Machine-learning estimates, not calculations

3C-GaP, complex of an Y atom occupying a Ga site and a Ni interstitial by ML-estimated HSE06 -> E_B (neutral) 0.18 eV
HfZrO4 [Pc], In_Zr-Na_i complex, an ordered alloy by ML-estimated HSE06 -> pair binding energy for a Fermi level at the conduction band's bottom 0.32 eV
wurtzite GaN, interstitial Cu next to interstitial O by ML-HSE06 -> binding energy (positive if they attract) (between neutral defects) 1.4 eV
β-Si3N4 [P63/m], 1NN complex of Sn on the Si sublattice with Sc at a site normally held by Si by ML-estimated HSE06 -> binding energy, neutral complex from neutral partners 0.05 eV
alpha-quartz SiO2 [P3221], nearest-neighbor pair of a Sn atom occupying a Si site and Sn substituting for Si by ML-HSE06 -> E_B (neutral) -0.15 eV
monoclinic Ga2O3, Br on the O site next to a F interstitial by ML-predicted HSE06 -> binding energy in the neutral charge state 3.62 eV
cubic Y2O3, extra Na atom between lattice sites adjacent to Zr at a site normally held by Y by ML-HSE06 -> binding energy (positive if they attract) (Zr_Y(-1) + Na_i(+1) → Zr_Y–Na_i(0)) 0.64 eV
diamond cubic Si [Fd-3m], first-neighbour pair formed by the Pt_Si substitutional defect and Co at an interstitial site by ML-estimated HSE06 -> pair binding energy for a Fermi level at mid-gap 0.72 eV
2H-WSe2, single P atom replacing Se directly beside one Mg atom in place of a host W atom by estimated HSE06 -> charge-neutral pair binding energy 0.76 eV
zinc-blende InP [F-43m], Ga_P-W_In pair by surrogate HSE06 -> binding energy for all-neutral constituents 2.18 eV
hexagonal La2O3, interstitial Li beside a missing La atom by ML-predicted HSE06 -> energy lowering upon pairing, v_La(-3) + Li_i(+1) → v_La–Li_i(-2) 1.74 eV
CuAu-I ordered InGaAs2, Zr occupying one In site as a nearest neighbour of the S_As substitutional defect, an ordered alloy by estimated HSE06 -> binding energy (positive if they attract) (S_As(+1) + Zr_In(+1) → S_As–Zr_In(+2)) -0.39 eV
monoclinic ZrO2 [P21/c], P on Zr's site next to Ti on Zr's site by ML-estimated HSE06 -> binding energy with pair and constituents neutral 1.13 eV
Si2N2O [Cmc21], Co_i-H_i complex by ML-predicted HSE06 -> binding energy (Fermi level at mid-gap) 0.71 eV
diamond, complex of a Bi_C substitution and interstitial K by ML-HSE06 -> binding energy, neutral complex from neutral partners 3.22 eV
monoclinic HfO2 [P21/c], N substituting for O next to a Cr atom at an interstitial site by ML-estimated HSE06 -> complex binding energy, N_O(-1) + Cr_i(+3) → N_O–Cr_i(+2) 1.59 eV